Si<sub>0.84</sub>La<sub>0.08</sub>Al<sub>0.04</sub>Mg<sub>0.04</sub>O<sub>x</sub> glass by ML-DFT (r2SCAN) (remark: a learned potential made the glass) → formation energy -2.99 eV atom⁻¹
B1 Ga1 Li2 S4 in I-4, temperature: 300 K by ML-DFT (r2SCAN) → κ<sub>lat</sub> without phonon-isotope scattering 12.4 W m⁻¹ K⁻¹
Co1 Si1 Tm1 (100) surface in Pnma by ML-RPBE → oxygen adsorption energy calculated with the RPBE functional -2.06 eV
ordered In<sub>0.875</sub>Al<sub>0.125</sub>Sb in F-43m, Ag interstitial by an ML model of the study of a defect (r2SCAN+rVV10, against HSE06's band edges) (remark: further charges may be stable) → ΔH<sub>f</sub> of the defect at E<sub>F</sub> = E<sub>VBM</sub> + E<sub>g</sub>/2 in its most favorable growth limit 0.89 eV
SrNdAlGeO6 in R3 by ML-DFT (r2SCAN) → m<sub>h</sub>* 2.12 m_0
Ba3Se2S in P-3m1 by ML-r2SCAN+rVV10 → G 25.0 GPa
amorphous ScTaO4 on Si by ML-r2SCAN with hybrid band edges (remark: a learned potential made the glass; this method failed a lab check) → CBO (ScTaO<sub>4</sub> relative to Si) 0.97 eV
F8 Pa1 Rb2 Tl1 in I-4m2 by ML-hybrid DFT (HSE06) → estimated band-gap energy 5.00 eV